(0001)-oriented I$_{2}$La$_{2}$Rh surface (space group R-3m) | an ML model of the study of adsorption in HSE06 (starting from r2SCAN+rVV10's structures) | energy of adsorption of CO from the Heyd–Scuseria–Ernzerhof (HSE06) functional -0.11 eV
a-Ti$_{0.6}$Ca$_{0.4}$O$_{1.6}$/Ge heterojunction | ML-r2SCAN with hybrid band edges (remark: a learned potential made the glass; this method failed a lab check) | conduction band step from Ge to Ti$_{0.6}$Ca$_{0.4}$O$_{1.6}$ 1.90 eV
ClO3SnTb (space group C2/m, No. 12) | ML-DFT-r2SCAN | conduction-band effective mass 0.45 mₑ
Ag$_{2}$GaInS$_{4}$ (space group I-42m) | ML-DFT-r2SCAN | shear modulus 17.4 GPa
Hf$_{2}$Au deposited on Ge(110) | ML-r2SCAN with HSE06 band edges (remark: this method failed a lab check) | n-SBH 0.47 eV
film of ScPO$_{4}$(100) on Ag$_{2}$ZnSiS$_{4}$(010) | ML-r2SCAN+rVV10 (remark: this method failed a lab check) | work of separation W$_{sep}$ 0.50 J/m2
amorphous 81.7HfO$_{2}$–13.6Ta$_{2}$O$_{5}$–4.7La$_{2}$O$_{3}$ (mol%) | ML-DFT-r2SCAN (remark: a learned potential made the glass) | static dielectric constant ε$_{0}$ 19.7
a-Bi$_{27}$Si$_{27}$Se$_{41}$Te$_{5}$ | ML-r2SCAN with HSE06's shift (remark: a learned potential made the glass; this method failed a lab check) | predicted Tauc gap energy E$_{T}$ 1.20 eV